Estimated by a model fitted to DFT

rock-salt MgO, Sc on Mg's site next to interstitial Ni by surrogate HSE06 -> pair binding energy at total charge 0 0.47 eV
sapphire (Al2O3), P on the O site beside Al at an O site by ML-estimated HSE06 -> association energy for Al_O(0) + P_O(-1) → Al_O–P_O(-1) 1.59 eV
monoclinic HfO2, Al on Hf's site next to interstitial Co by ML-predicted HSE06 -> binding energy (positive if they attract) (Al_Hf(-1) + Co_i(+3) → Al_Hf–Co_i(+2)) 1.85 eV
tetragonal SrTiO3, nearest-neighbour configuration of one Cl atom in an interstitial position and Sn substituting for Ti by estimated HSE06 -> binding energy (attraction positive) for Sn_Ti(0) + Cl_i(0) → Sn_Ti–Cl_i(0) -0.08 eV
diamond cubic Si [Fd-3m], F on Si's site next to Pt on Si's site by surrogate HSE06 -> binding energy of the neutral pair 2.08 eV
alpha-Ge, single C interstitial and Na at an interstitial site on neighbouring sites by ML-HSE06 -> binding energy of the complex formed via C_i(0) + Na_i(+1) → C_i–Na_i(+1) 0.59 eV
cassiterite (SnO2), one Y atom in place of a host Sn atom as a nearest neighbour of one Ge atom in place of a host Sn atom by ML-estimated HSE06 -> energy lowering upon pairing, Ge_Sn(0) + Y_Sn(0) → Ge_Sn–Y_Sn(0) 0.5 eV
C [Fd-3m], Cl_i-K_i pair by estimated HSE06 -> binding energy with the Fermi level at the conduction band's bottom 2.2 eV
HfSiO4 [I41/amd], Ni replacing a Hf atom paired with a Be interstitial by ML-estimated HSE06 -> fixed-charge binding energy for Ni_Hf(-2) + Be_i(+2) → Ni_Hf–Be_i(0) 3.01 eV
cubic Sc2O3, complex of Si in place of one Sc atom and a Co atom at an interstitial site by ML-estimated HSE06 -> binding energy (Fermi level at mid-gap) 0.44 eV
anatase TiO2, extra, interstitial Fe atom beside Al replacing a Ti atom by ML-predicted HSE06 -> charge-conserving binding energy for Al_Ti(-1) + Fe_i(+1) → Al_Ti–Fe_i(0) 0.3 eV
Y3Al5O12 [Ia-3d], C migration by the interstitial mechanism, garnet, charge -2 by ML-r2SCAN -> migration barrier 1.3 eV
bixbyite In2O3, Cl_O-Ta_In complex by ML-estimated HSE06 -> binding energy (positive if they attract) (Fermi level at the host's own trapped hole's level) -0.98 eV
wurtzite ZnO, one Lu atom in place of a host Zn atom and one F atom in place of a host O atom side by side by ML-HSE06 -> neutral complex dissociation energy -0.59 eV
ZrO2 [P21/c], Mo migration by the interstitial mechanism, monoclinic, charge +6 by estimated r2SCAN -> migration barrier 2.29 eV
α-SnO, P at a Sn site paired with Y in place of one Sn atom by ML-estimated HSE06 -> binding energy at E_F = mid-gap 0.25 eV
hexagonal La2O3, nearest-neighbor pair of Y on the La site and a Mn atom occupying a La site by ML-HSE06 -> energy released by the reaction Mn_La(-2) + Y_La(0) → Mn_La–Y_La(-2) 0.17 eV
Y2O3, As atom at an interstitial site [+1], bixbyite by ML-estimated r2SCAN -> long-range migration barrier 1.15 eV
C54 TiSi2, interstitial O by ML-estimated r2SCAN -> migration energy 1.05 eV
zinc-blende CdTe, Na_Cd substitutional defect and a single Ge atom replacing Cd side by side by ML-HSE06 -> binding energy, neutral complex from neutral partners 1.01 eV
β-Ga2O3 [C2/m], substitutional Mg on the Ga sublattice beside substitutional B on the Ga sublattice by surrogate HSE06 -> binding energy (positive if they attract) (B_Ga(+1) + Mg_Ga(0) → B_Ga–Mg_Ga(+1)) 0.58 eV
ZnSe [F-43m], migration of interstitial C, zinc-blende, charge -2 by surrogate HSE06 -> diffusion barrier 1.26 eV
CoSi2, vacancy-mediated Ga_Si (V_Si partner), fluorite-type by ML-r2SCAN -> energy barrier for diffusion (excluding formation) 2.05 eV
orthorhombic Si2N2O, complex of a copper atom occupying a silicon site and a hydrogen interstitial by ML-HSE06 -> binding energy (positive if they attract) (Cu_Si(-3) + H_i(+1) → Cu_Si–H_i(-2)) 3.77 eV